ML-r2SCAN gives BaSc2GeO6 (C2/c, No. 15) a bulk modulus B0 of 67 GPa.

ML-r2SCAN gives V3NbZr4(321) (Im-3m, No. 229) a surface energy of 1.93 J/m^2.

ML-r2SCAN gives FeRu on amorphous HfSiO4 with 2 O/nm² between them (remark: a learned potential made the glass) an unrelaxed interfacial separation energy per unit area of 1.21 J/m^2.

ML-r2SCAN gives crystalline Tc on amorphous HfSiO4 with 7 O/nm² between them (remark: a learned potential made the glass) an unrelaxed interfacial separation energy per unit area of 1.15 J/m^2.

ML-r2SCAN predicts that ThS (C2/m, No. 12) has a ΔEf of -1.97 eV/atom.

ML-r2SCAN+rVV10 predicts that In4Sb9Te18As3Se6 (P21, No. 4) has a predicted band gap of 0.76 eV.

ML-r2SCAN+rVV10 gives HgInPTe (P-3m1, No. 164) a modulus of elasticity in shear of 16.4 GPa.

ML-r2SCAN+rVV10 gives Co(0001) on a B-terminated AlB2(10−14) (aluminium diboride structure) substrate (remark: this method failed a lab check) an interface separation energy of 3.57 J/m^2.

ML-HSE06 gives KScTeSe (R3m, No. 160) a predicted band gap of 1.53 eV.

ML-r2SCAN gives Nb4Cu3GeB2 (Pm, No. 6) an electron-phonon resistivity at 300 K of 39.2 uOhm cm.

ML-r2SCAN+rVV10 gives AgBiTe2 (Pnma, No. 62) a bulk modulus B0 of 33.7 GPa.

ML-r2SCAN predicts that Sc2HfC2(01-12) (R-3m, No. 166) has an electron work function of 2.98 eV.

ML-HSE06 gives Ca2Nb2Fe2Sb2O15 (P222, No. 16) a clamped-ion dielectric permittivity ε(∞) of 4.32.

ML-r2SCAN+rVV10 predicts that R-3m Ca2AsI(10-14) on I-42d AgGaS2(101), fit 2 (remark: this method failed a lab check) has a work of separation per unit area of 0.80 J/m^2.

ML-PBEsol+U gives Ra2NiO3 (Immm, No. 71) a clamped-ion dielectric permittivity ε(∞) of 6.11.

ML-r2SCAN predicts that ScAuGe(100) (Pnma, No. 62) has a surface energy of 1.42 J/m^2.